Surrogate-model predictions for known or invented materials

| Formula | Space group | System | Method | Remark | Total magnetic moment difference (cell with one vacancy minus perfect cell) [μB] |
|---|---|---|---|---|---|
| HoO | R3̄m, #166 | neutral O-site vacancy (VO) | ML-r2SCAN meta-GGA | 4f moments left out | 0.01 |
| BiYO₄ | P2/c, #13 | neutral O-site vacancy (VO) | ML-r2SCAN meta-GGA | - | 0.00 |
| BaIr₂Zn₃ | Cmcm, #63 | neutral Ba-site vacancy (VBa) | ML-r2SCAN+rVV10 | - | 0.01 |
| Mg4SeS2O | Aem2 | neutral Se vacancy | ML-HSE06 hybrid DFT | - | 0.00 |
| SrZn(CN₂)₂ | I4₁/acd, #142 | neutral N-site vacancy (VN) | ML-r2SCAN meta-GGA | - | 1.04 |
| CdGe₂Te₃ | Immm, #71 | neutral Te-site vacancy (VTe) | ML-r2SCAN+rVV10 | - | 0.00 |
| Zn₂Al₂O₅ | R3m, #160 | neutral O-site vacancy (VO) | ML-r2SCAN meta-GGA | - | 0.00 |
| Tl2NpSnS4 | P2/m | neutral S vacancy | ML-r2SCAN+rVV10 | - | 0.15 |